Rough figures, taken from calculations and perturbed at random

SiC, As on Si moving with a neighbouring V_Si carrying total charge +1, 3C by approximate HSE06 (remark: In r2SCAN the search met a form with two or more host atoms on other elements' sites, 2.7 eV under the path's top; The program warned of excitonic_instability at the lowest form or on the highest hop, so an electronic state may not be the lowest; At the highest saddle the closed shell isn't the lowest electronic state; If the spin changes on the way, to 2 unpaired electrons, the barrier in r2SCAN could be as low as 5.59 eV; If the spin changes on the way, to 2 unpaired electrons, the barrier in HSE06 could be as low as 6.25 eV) → energy barrier for diffusion (excluding formation) (in all three dimensions) 7.51 eV
GaAs in F-43m, Si on interstitial sites carrying total charge 0, zinc-blende by approximate r2SCAN → migration barrier (in all three dimensions) 0.45 eV
Al2O3 in C2/m, Pt atom at an interstitial site, q = 0, θ-phase by approximate r2SCAN → energy barrier for diffusion (excluding formation) (along [0 1 0]) 0.81 eV
bulk hexagonal BN, P_N–V_N pair, q = +1 by approximate HSE06 → hopping barrier for long-range diffusion (within the (0 0 1) plane) 5.03 eV